ScHfCN in P4/mmm, (310) surface
functional: an ML model of the study of adsorption in HSE06 (starting from r2SCAN's structures)
ΔE_Cl* (HSE06): -1.2 eV

cubic Sc2RhAl (100) in Fm-3m
functional: an ML model of the study of adsorption in HSE06 (starting from r2SCAN's structures)
ΔE_N* (HSE06): -2.3 eV

orthorhombic Ni23B6 (110) in Aem2
functional: ML-r2SCAN
r²SCAN ΔE_ads(F): -1.1 eV

orthorhombic V4ZrC2 (100) in Cmcm
functional: an ML model of the study of adsorption in HSE06+D4 (starting from r2SCAN's structures)
HSE06-D4 Ead of H: -1.5 eV

orthorhombic Cs6Ni3As2P4 (111) in Cmcm
functional: ML-RPBE
RPBE adsorption energy of H: 0.0 eV

BaAg2SbSe4 in I222, (001) surface
functional: ML-r2SCAN
r²SCAN ΔE_ads(H): 0.0 eV

cubic V2MnSn (110) in Fm-3m
functional: ML-RPBE
RPBE adsorption energy of H: -0.8 eV

hexagonal NbB2 (0001) in P6/mmm
functional: an ML model of the study of adsorption in HSE06+D4 (starting from r2SCAN's structures)
E_ads of OH (HSE06+D4): -2.0 eV

langasite-type Sr3Ga3NbSi2O14 (10-10)
functional: ML-RPBE
RPBE adsorption energy of S: 0.5 eV

orthorhombic Y18Ni2Ir2Pd15 (011) in Immm
functional: ML-RPBE
RPBE adsorption energy of COOH: -1.8 eV

BaCa5La14Al21Au7 in Cm, (010) surface
functional: ML-RPBE
RPBE adsorption energy of CO: -1.6 eV

trigonal V4Au2CN (0001) in P-3m1
functional: ML-RPBE
RPBE adsorption energy of H: 0.2 eV

orthorhombic Mn2Si6Bi3Sb9 (113) in Cmm2
functional: ML-RPBE
RPBE adsorption energy of N: 0.1 eV

cubic Ru3Ni20Mg6 (111) in Fm-3m
functional: ML-RPBE
RPBE adsorption energy of O: -0.4 eV

orthorhombic CoRh5 (131) in Cmmm
functional: ML-RPBE
RPBE adsorption energy of O: 0.4 eV

orthorhombic La2RuGe (101) in Pnma
functional: ML-RPBE
RPBE adsorption energy of N: -1.6 eV

hexagonal La2Ag6Al3 (10-13) in P-62m
functional: an ML model of the study of adsorption in HSE06+D4 (starting from r2SCAN's structures)
HSE06-D4 Ead of N: -1.8 eV

proustite Ag3AsS3 (11-20)
functional: ML-RPBE
RPBE adsorption energy of H: 0.8 eV

tetragonal SmZr2Sc8ZnRh3 (110) in I-42m
functional: an ML model of the study of adsorption in HSE06 (starting from r2SCAN's structures)
ΔE_H* (HSE06): -1.2 eV

ThCuIrGa2 in P4/nmm, (112) surface
functional: ML-RPBE
RPBE adsorption energy of H: -0.5 eV

tetragonal CaSc4Au5 (105) in P4/mmm
functional: ML-RPBE
RPBE adsorption energy of H: -0.5 eV

Fe5Ag3P8Pd3Pt5 in R3m, (0001) surface
functional: ML-r2SCAN
r2SCAN-calculated adsorption energy E_ads for OOH: 3.8 eV

cubic KAl3SnHg3Se6 (110) in P-43m
functional: ML-r2SCAN
r2SCAN-calculated adsorption energy E_ads for H2O: -1.0 eV

rhombohedral Mg8PbBi6 (0001) in R-3
functional: an ML model of the study of adsorption in HSE06 (starting from r2SCAN+rVV10's structures)
ΔE_O* (HSE06): 0.1 eV

Mg5In8 in I-43m, (110) surface
functional: ML-RPBE
RPBE adsorption energy of H: 0.2 eV

tetragonal NbAl12Sn3 (111) in P4/mmm
functional: ML-RPBE
RPBE adsorption energy of H: 0.0 eV

tetragonal NiPt3Si (113) in P4mm
functional: ML-RPBE
RPBE adsorption energy of C: 2.3 eV

Ta3AlO in Cmcm, (100) surface
functional: ML-RPBE
RPBE adsorption energy of N: -1.8 eV

BiMn31Si8B12 in Pm, (010) surface
functional: ML-r2SCAN
r²SCAN ΔE_ads(H): -0.7 eV

rhombohedral Ni15O16 (10-14) in R-3m
functional: ML-r2SCAN
r²SCAN ΔE_ads(S): -0.5 eV

monoclinic ordered Hf0.2Ti0.8Se2 (110) in C2/m
functional: ML-r2SCAN
r²SCAN ΔE_ads(H): 0.2 eV

tetragonal Ba3CuGe3 (105) in I4cm
functional: ML-RPBE
RPBE adsorption energy of H: -0.4 eV